Values estimated by a neural network for real and hypothetical materials:

We ran ML-r2SCAN+rVV10 on the (11-20) surface of ZnO (space group R3m) and found that its IP is 6.11 eV.
When a SrSc₄Si₃O₁₃(0001) slab (space group No. 147) is calculated with ML-r²SCAN, the IP is 5.61 eV.
We ran ML-r²SCAN on a KZr₂Tl₄AgRu₂O₁₂(011) slab (space group No. 57) and found that its IP is 4.06 eV.
When the (100) surface of Cu4Mg2V6O21 (space group P1) is calculated with ML-r2SCAN+rVV10, the IP is 7.43 eV.
When a Ba₂P₆O₁₇(001) slab (space group No. 4) is calculated with ML-r²SCAN, the IP is 7.59 eV.
We ran ML-r²SCAN on a CaNH(112) slab (space group No. 107) and found that its IP is 3.39 eV.
When a Ba₃SnGe₃Se(11-1) slab (space group No. 12) is calculated with ML-r2SCAN+rVV10, the IP is 3.11 eV.
We ran ML-r²SCAN on a Mg₃Bi₆Te₄S₈(0001) slab (space group No. 166) and found that its IP is 5.74 eV.
We ran ML-r²SCAN on the (0001) surface of CdGeTe3 (space group R-3) and found that its IP is 5.42 eV.
When a K₂BaV₂O₇(100) slab (space group No. 113) is calculated with ML-r2SCAN+rVV10, the IP is 5.40 eV.
We ran ML-r²SCAN on a La₃Nb₃B₂Ir₄O₂₁(001) slab (space group No. 14) and found that its IP is 4.98 eV.
When a PuMnO₄(010) slab (space group No. 13) is calculated with ML-r²SCAN, the IP is 6.18 eV.